None of the values below was calculated or measured; each is a machine-learned estimate of what the named method would yield. Some random noise has been added.

Note on the ScPt3 (relaxed from COD 1523300)/Si(001) heterointerface hosting an extra lithium atom between lattice sites (remark: an idealized interface): interfacial segregation energy with ML-estimated DFT-r2SCAN is -0.67 eV.
Based on ML-estimated DFT-r2SCAN, the interfacial dopant segregation energy for a substitutional beryllium atom placed at the Hf5Ge3-on-Si(001) interface (remark: an idealized interface) is estimated at -2.1 eV.
Q: What is the ML-estimated DFT-r2SCAN relaxed adhesion energy (work per area to split the interface, minimized over which surface keeps the impurity) for C54-type TiSi2(111) covered first with 3.7e14 atoms/cm² of magnesium and then with Ce(111) (remark: not checked against measurements)? A: about 2.1 J/m².
As for an interface holding nitrogen at a coverage of 1.00 ML between AgMg(110) and MoB2(10-14) (remark: this method has passed no lab check, and failed one on pairs that react), the separation energy per unit area (after relaxation, impurity kept on the side that minimizes the energy) with ML-estimated r²SCAN+rVV10 comes out at 2.8 J/m².
ML-estimated DFT-HSE06 predicts the binding energy (positive if they attract) (between neutral defects) for the complex formed by carbon at an interstitial site and zinc at an interstitial site in beta-Ga2O3 to be 1.3 eV.
The ML-estimated DFT-HSE06 functional places the binding energy (positive if they attract) (between neutral defects) for a W-on-Si substitution neighboring a Sn-on-Si substitution (W_Si–Sn_Si) in zinc-blende Si0.5Ge0.5 (ordered alloy) at 0.17 eV.
We report the ML-estimated DFT-HSE06 Eb for neutral pair from neutral constituents (positive if bound) for H on P's site next to interstitial O in zinc-blende GaP (F-43m) as 2.39 eV.
The predicted work of separation for the Ag(111)/Ta-ended tungsten carbide-type TaN(10-11) junction incorporating titanium at 9.8 atoms per nm² (remark: not checked against measurements), using ML-estimated DFT-r2SCAN, is about 2.64 J/m².
System: a Fe–Zn defect pair (Fe(i)–Zn(i)) in diamond-cubic Ge (Fd-3m); functional: ML-estimated DFT-HSE06; complex binding energy for neutral defects (positive = bound): 1.3 eV.
The ML-estimated DFT-HSE06 data give the binding energy (positive if they attract) (between neutral defects) for Au on Ge's site next to vanadium on Ge's site in diamond-cubic Ge (Fd-3m) as 0.68 eV.
ML-estimated r²SCAN+rVV10 | the Al(111)/B-ended AlB2(0001) boundary decorated with 8.6e14 carbon atoms per square centimetre (remark: this method has passed no lab check, and failed one on pairs that react) | work of adhesion (energy per area to part the interface into relaxed surfaces, leaving the impurity where the energy is lower) | 1.8 J/m²
For interstitial Co next to interstitial Cr in h-BN (P63/mmc), we find the ML-estimated DFT-HSE06 pairing energy (neutral pair from neutral constituents, energy released on pairing) to be 2.1 eV.
Within ML-estimated r²SCAN+rVV10, the relaxed interfacial work of separation for the interface between Ce(111) and ZrC(001) containing 2.7 atoms/nm² of boron (remark: this method has passed no lab check, and failed one on pairs that react) comes to 2.6 J/m².
ML-estimated DFT-HSE06 stepwise interstitial binding energy for a monovacancy with one S substituted in its first shell in α-Ge after capturing the O_i defect (remark: all defects neutral): about 2.2 eV.
Question: For the defect in diamond-cubic Ge (Fd3̄m, cubic) made by adding a single vanadium interstitial to a cluster of three Mg substituted next to a vacancy, what is the trap binding energy (last interstitial only, all species neutral, positive if trapped) in ML-estimated DFT-HSE06? Answer: about 2.79 eV.
